Estimated by a model fitted to DFT

crystal & method & remark & result \\
\hline
film of LaRh (010) on NbSb2 (20-1) & ML-r2SCAN+rVV10 & - & ideal work of separation (W_sep) 1.81 J m-2 \\
P63/m Nb3Te4(10-10) on Pm-3m TiRe(110) & ML-r2SCAN+rVV10 & - & ideal work of separation (W_sep) 2.4 J m-2 \\
film of Gd2BiO2 (001) on Pt (111) & ML-r2SCAN+rVV10 & - & ideal work of separation (W_sep) 3.99 J m-2 \\
film of NaF (100) on CdGeAs2 (110) & ML-r2SCAN+rVV10 & - & ideal work of separation (W_sep) 0.22 J m-2 \\
film of Co2MnGa (100) on BaWO4 (001) & ML-r2SCAN+rVV10 & this method failed a lab check: work of separation & ideal work of separation (W_sep) 1.35 J m-2 \\
film of Os (0001) on V3S (101) & ML-r2SCAN+rVV10 & - & ideal work of separation (W_sep) 4.63 J m-2 \\
Pm-3n Nb3Au(100) on Pnma Cr3C(011) & ML-r2SCAN+rVV10 & - & ideal work of separation (W_sep) 4.83 J m-2 \\
Pt (111) on a BaO-terminated BaSnO3 (001) (cubic perovskite structure) substrate & ML-r2SCAN+rVV10 & this method failed a lab check: a work of adhesion's change between two substrates & separation work 0.9 J m-2 \\
Ce (111) on a Na2O (111) (antifluorite structure) substrate & ML-r2SCAN+rVV10 & this method failed a lab check: a work of adhesion's change between two substrates & separation work 0.98 J m-2 \\
film of Pd2Ge (11-21) on GeS (100) & ML-r2SCAN+rVV10 & this method failed a lab check: work of separation & ideal work of separation (W_sep) 0.86 J m-2 \\
film of tetragonal YSi2 (001) on LaOF (001) & ML-r2SCAN+rVV10 & this method failed a lab check: work of separation & ideal work of separation (W_sep) 1.2 J m-2 \\
film of Ag2F (01-11) on HoNiSb (110) & ML-r2SCAN+rVV10 & this method failed a lab check: work of separation & ideal work of separation (W_sep) 2.14 J m-2 \\